Surrogate-model predictions

At the estimated r2SCAN level, interstitial cobalt diffusion in monoclinic Al2O3 (C2/m, monoclinic) (θ-phase, q=+3) shows a migration barrier of 1.38 eV.

At the ML-estimated r2SCAN level, Au migration by the interstitial mechanism in LiTaO3 (R3c) (rhombohedral, charge +3) shows a migration barrier of 2.13 eV.

According to surrogate r2SCAN, interstitial tungsten diffusion in monoclinic HfO2 (P2_1/c, monoclinic) (monoclinic, q=+3) has a migration barrier of 2.89 eV.

According to ML-predicted HSE06, interstitial gallium diffusion in cubic CaF2 (Fm-3m, cubic) (fluorite-type, q=+3) has a migration barrier of 1.85 eV.

At the surrogate r2SCAN level, interstitial carbon diffusion in hexagonal BeO (P6_3mc, hexagonal) (wurtzite, q=+4) shows a migration barrier of 2.63 eV.

According to surrogate r2SCAN, interstitial phosphorus diffusion in ZnSe (q=+3) has a migration barrier of 1.09 eV.

According to ML-r2SCAN, interstitial ruthenium diffusion in cubic SiC (F-43m, cubic) (3C, q=+1) has a migration barrier of 2.12 eV.

At the surrogate r2SCAN level, vacancy-assisted diffusion of substitutional phosphorus on zirconium sites in cubic ZrN (Fm-3m, cubic) (rock-salt) shows a migration barrier of 2.73 eV.

At the ML-r2SCAN level, interstitial zirconium diffusion in cubic Sc2O3 (Ia-3, cubic) (bixbyite, q=+4) shows a migration barrier of 2.31 eV.

According to estimated HSE06, interstitial phosphorus diffusion in AlAs (q=-1) has a migration barrier of 1.06 eV.

At the ML-r2SCAN level, vacancy-assisted diffusion of substitutional boron on gallium sites in GaSb (q=0) shows a migration barrier of 2.07 eV.

According to surrogate r2SCAN, Y migration by the vacancy mechanism in CoSi2 (Fm-3m) (fluorite-type, on Si's site, paired with a vacancy of Si) has a migration barrier of 2.4 eV.